monoclinic SbVO₃ [P2₁/m, #11] by ML-r2SCAN+U => volumetric mass density 5.37 g/cm^3
orthorhombic TaRhSe₂S₂ [Cmc2₁, #36] by ML-HSE06+D3 => volumetric mass density 7.00 g/cm^3
monoclinic Mn₂NbIrBr₂F₈ [Pc, #7] by ML-r2SCAN+U => volumetric mass density 4.79 g/cm^3
Te6P7N7 [P312] by ML-r2SCAN+rVV10 => volumetric mass density 4.31 g/cm^3
triclinic C₂₀H₁₈CdN₂O₁₀ [P-1, #2] by ML-r2SCAN+rVV10 => volumetric mass density 1.93 g/cm^3
monoclinic AgSm₂RuO₆ [P2₁/c, #14] by ML-r2SCAN => volumetric mass density 7.60 g/cm^3
CsCuRh3O8 [P63/mmc] by ML-r2SCAN+U => volumetric mass density 5.27 g/cm^3
rhombohedral GaW₃S₆ [R3, #146] by ML-r2SCAN => volumetric mass density 7.28 g/cm^3